Within ML-r²SCAN+rVV10, the Te_Zn + Zn_Te antisite pair in ordered ZnTe₀.₂₅Se₀.₇₅ (space group R3m, No. 160) (charge: 0) is found to have an E_f (close antisite pair) of 4.91 eV.
The As_Sb + Sb_As antisite pair in SbAs₃S₆ (space group P2₁/m, No. 11) (charge: 0) was studied in ML-r²SCAN+rVV10, where its E_f (close antisite pair) equals 0.02 eV.
The La_Te + Te_La antisite pair in La₄YTe₅ (space group I4/m, No. 87) (charge: 0) was studied in ML-DFT (r2SCAN), where its E_f (close antisite pair) equals 4.90 eV.
Within ML-DFT (r2SCAN), the Na_Ti + Ti_Na antisite pair in Na₂TiO₂S (space group Cmcm, No. 63) (charge: 0) is found to have an E_f (close antisite pair) of 2.59 eV.
Within ML-DFT (r2SCAN), Zn and Ga on each other's sites in ZnGa7 (space group Fm-3m) (charge: 0) is found to have an E_f (close antisite pair) of -0.11 eV.
Within ML-DFT (r2SCAN), the Rb_Cd + Cd_Rb antisite pair in Rb₂CdZn₄As₄ (space group Cmcm, No. 63) (charge: 0) is found to have an E_f (close antisite pair) of 2.37 eV.
Within ML-DFT (r2SCAN), the Au_Na + Na_Au antisite pair in NaAu (space group Fm3̄m, No. 225) (charge: 0) is found to have an E_f (close antisite pair) of 1.54 eV.
Within ML-DFT (r2SCAN), the In_Sn + Sn_In antisite pair in ZnIn₂Si₂SnAs₈ (space group Pnma, No. 62) (charge: 0) is found to have an E_f (close antisite pair) of 0.15 eV.
Within ML-DFT (r2SCAN), the Ag_Br + Br_Ag antisite pair in K₆Ag₆BrF₂₃ (space group Fmm2, No. 42) (charge: 0) is found to have an E_f (close antisite pair) of 0.95 eV.
Within ML-DFT (r2SCAN), Ge and Cr on each other's sites in CrGe2 (space group P6222) (charge: 0) is found to have an E_f (close antisite pair) of 2.46 eV.
Within ML-r²SCAN+rVV10, the Ge_Se + Se_Ge antisite pair in Ge₂Se₅ (space group R3m, No. 160) (charge: 0) is found to have an E_f (close antisite pair) of 1.77 eV.
The Pt_Ni + Ni_Pt antisite pair in PtNi (space group P4/mmm, No. 123) (charge: 0) was studied in ML-DFT (r2SCAN), where its E_f (close antisite pair) equals 0.51 eV.
Within ML-r²SCAN+rVV10, the P_Ba + Ba_P antisite pair in BaGe₇P₁₂ (space group R3̄, No. 148) (charge: 0) is found to have an E_f (close antisite pair) of 4.18 eV.
Within ML-DFT (r2SCAN), the Ir_P + P_Ir antisite pair in Ir₃P (space group I4̄, No. 82) (charge: 0) is found to have an E_f (close antisite pair) of 2.31 eV.
The Ge_Fe + Fe_Ge antisite pair in Fe₃Ge (space group Pm3̄m, No. 221) (charge: 0) was studied in ML-DFT (r2SCAN), where its E_f (close antisite pair) equals 1.65 eV.
Within ML-DFT (r2SCAN), the Hf_Ti + Ti_Hf antisite pair in HfTiV₄Mo₂O₂₀ (space group P1, No. 1) (charge: 0) is found to have an E_f (close antisite pair) of 0.01 eV.